Estimates for ideal, clean interfaces

formula & method & remark & interfacial work of separation [J/m^2] \\
\hline
hexagonal Re(10-11)/fcc Pt(100) interface & ML-predicted r2SCAN+rVV10 & - & 5.6 \\
P-4m2 AlInAs2(100) [zincblende (110)] on Fd-3m ZnCr2O4(110) & ML-predicted r2SCAN+rVV10 & - & 1.9 \\
trigonal Ta$_{2}$C(10-10)/2H-AgAlO$_{2}$(11-20) interface & ML-predicted r2SCAN+rVV10 & this method failed a lab check: work of separation & 3.5 \\
antifluorite Ir$_{2}$P(110)/rhombohedral LaAlO$_{3}$(11-20) interface & ML-predicted r2SCAN+rVV10 & this method failed a lab check: work of separation & 1.6 \\
α-V$_{2}$C(010)/cubic CsPbCl$_{3}$(110) interface & ML-predicted r2SCAN+rVV10 & this method failed a lab check: work of separation & 1.8 \\
Pm-3n Nb3Sn(111) on R-3m CdCl2(0001) & ML-predicted r2SCAN+rVV10 & this method failed a lab check: work of separation & 0.6 \\
Pm-3m LaB6(111) on Pnnm FeAs2(001) & ML-predicted r2SCAN+rVV10 & this method failed a lab check: work of separation & 1.9 \\
orthorhombic Ru$_{2}$Si(100)/c-BN(110) interface & ML-predicted r2SCAN+rVV10 & this method failed a lab check: work of separation & 2.8 \\
hexagonal SrPd$_{5}$(10-10)/tetragonal GeO$_{2}$(110) interface & ML-predicted r2SCAN+rVV10 & this method failed a lab check: work of separation & 1.7 \\
trigonal Mg$_{3}$Nb$_{6}$O$_{11}$(10-10)/rhombohedral KSmS$_{2}$(0001) interface & ML-predicted r2SCAN+rVV10 & - & 0.5 \\
rhombohedral RbTmO$_{2}$(0001)/hexagonal InN(10-10) interface & ML-predicted r2SCAN+rVV10 & - & 0.7 \\
tetragonal W$_{5}$Si$_{3}$(110)/orthorhombic PbO(100) interface & ML-predicted r2SCAN+rVV10 & this method failed a lab check: work of separation & 0.8 \\